Machine-learning estimates, not calculations

Q: What does surrogate r2SCAN+rVV10 give for Fm-3m Ir(111) on P63/mmc Na3P(10-10) (remark: this method failed a lab check: work of separation)?
A: The work of separation is 2.11 J/m².

Task: estimate the surrogate r2SCAN+rVV10 result for Fm-3m Mg2Sn(110) covered by Pbam Ti9Se2(010) (remark: this method failed a lab check: work of separation).
Answer: work of separation 1.56 J/m²

Q: What does surrogate r2SCAN+rVV10 give for the Os(0001)/LaInO3(100) interface (remark: this method failed a lab check: a work of adhesion's change between two substrates)?
A: The work of separation is 2.03 J/m².

Task: estimate the surrogate r2SCAN+rVV10 result for F-43m AlSb(110) covered by I4_1/amd Sn(110) (remark: this method failed a lab check: work of separation).
Answer: work of separation 1.02 J/m²

Q: What does surrogate r2SCAN+rVV10 give for the Pb(111)/tetragonal zirconia-type HfO2(001) interface (remark: this method failed a lab check: a work of adhesion's change between two substrates)?
A: The work of separation is 0.45 J/m².

Task: estimate the surrogate r2SCAN+rVV10 result for Fm-3m VN(100) on I-4 ZnAl2Se4(001) (remark: this method failed a lab check: work of separation).
Answer: work of separation 0.93 J/m²

Q: What does surrogate r2SCAN+rVV10 give for R-3m B(11-20) covered by I4/mmm TiGa3(101) (remark: this method failed a lab check: work of separation)?
A: The work of separation is 3.02 J/m².

Q: What does surrogate r2SCAN+rVV10 give for P6/mmm TaB2(0001) on P4/mmm CuAu(101)?
A: The work of separation is 4.06 J/m².

Task: estimate the surrogate r2SCAN+rVV10 result for Im-3m Ta(110) on P-421m AgYTe2(101) (remark: this method failed a lab check: work of separation).
Answer: work of separation 2.04 J/m²

Task: estimate the surrogate r2SCAN+rVV10 result for Fm-3m Mg2Si(110) covered by R-3m RbLaS2(10-14).
Answer: work of separation 0.83 J/m²

Task: estimate the surrogate r2SCAN+rVV10 result for I4/mmm VNi3(101) covered by Im-3m Ta(111).
Answer: work of separation 5.64 J/m²

Q: What does surrogate r2SCAN+rVV10 give for F-43m GaN(111)A covered by P-3m1 SnSe2(0001)?
A: The work of separation is 1.11 J/m².